Surrogate-model predictions for real and hypothetical materials (not calculations).

ML-r2SCAN predicts that Mg2Pt4Cu3 (C2/m) has a bandwidth of hyperbolic dispersion of 0.000 eV.
ML-r2SCAN gives LiTa6Nb3B12 (lithium tantalum niobium boride) (Amm2, no. 38) a bandwidth of hyperbolic dispersion of 0.000 eV.
ML-r2SCAN predicts that the Mg-Zr-Al-Ir compound Mg2Zr4Al7Ir (P-3, no. 147) has a bandwidth of hyperbolic dispersion of 0.000 eV.
ML-r2SCAN+rVV10 gives Bi4 Co3 Cr1 Si6 (Cmcm, no. 63) a bandwidth of hyperbolic dispersion of 0.000 eV.
ML-r2SCAN gives the Pd-Au-Ga compound Pd5Au6Ga (Cmmm, no. 65) a bandwidth of hyperbolic dispersion of 0.000 eV.
ML-r2SCAN gives La4GeSiN (P3m1) a bandwidth of hyperbolic dispersion of 0.000 eV.
ML-r2SCAN gives the Ti-Ni-Ir compound Ti8NiIr3 (P4/mmm, no. 123) a bandwidth of hyperbolic dispersion of 0.000 eV.
ML-r2SCAN gives the Er-Mg-Sc compound Er4Mg7Sc (P2_1/c, no. 14) a bandwidth of hyperbolic dispersion of 0.000 eV.
ML-r2SCAN gives Cu3 Hf1 Nb1 Pt3 Ti2 (Cmmm, no. 65) a bandwidth of hyperbolic dispersion of 0.000 eV.
ML-r2SCAN predicts that Tc2CuB (technetium copper boride) (P-3m1, no. 164) has a bandwidth of hyperbolic dispersion of 0.000 eV.
ML-r2SCAN+rVV10 gives the Mg-Zr-In compound MgZrIn2 (P4mm, no. 99) a bandwidth of hyperbolic dispersion of 0.000 eV.
ML-r2SCAN+rVV10 gives AgZnIn2Si4 (Fmm2) a bandwidth of hyperbolic dispersion of 0.001 eV.
ML-r2SCAN predicts that Bi1 N1 Sm1 (P-62m, no. 189) has a bandwidth of hyperbolic dispersion of 0.572 eV.
ML-r2SCAN predicts that MnFe3Ge2 (manganese iron germanide) (P6_3/mmc, no. 194) has a bandwidth of hyperbolic dispersion of 0.000 eV.
ML-r2SCAN gives Ta2Ir3Zn (P-3m1) a bandwidth of hyperbolic dispersion of 0.000 eV.
ML-r2SCAN+rVV10 predicts that Eu2S3 (europium sulfide) (Immm, no. 71) has a bandwidth of hyperbolic dispersion of 0.143 eV.
ML-r2SCAN predicts that Pt2GaSi2 (platinum gallium silicide) (P6_3/mmc, no. 194) has a bandwidth of hyperbolic dispersion of 0.000 eV.
ML-r2SCAN predicts that Ta5Ti5V8Mo12 (Cm) has a bandwidth of hyperbolic dispersion of 0.000 eV.
ML-r2SCAN gives the Ba-Ni-Sn compound Ba2NiSn (P2_1/m, no. 11) a bandwidth of hyperbolic dispersion of 0.000 eV.
ML-r2SCAN predicts that Ti4SiC2As (P-6m2) has a bandwidth of hyperbolic dispersion of 0.000 eV.
ML-r2SCAN gives W4MnSi2 (tungsten manganese silicide) (Immm, no. 71) a bandwidth of hyperbolic dispersion of 0.000 eV.
ML-r2SCAN predicts that RuGe3 (ruthenium germanide) (P4/mmm, no. 123) has a bandwidth of hyperbolic dispersion of 0.000 eV.
ML-r2SCAN gives Al7 Bi1 Co2 Cu9 La5 (I4/mcm, no. 140) a bandwidth of hyperbolic dispersion of 0.000 eV.
ML-r2SCAN predicts that CaCdCuGe2 (calcium cadmium copper germanide) (I-4m2, no. 119) has a bandwidth of hyperbolic dispersion of 0.025 eV.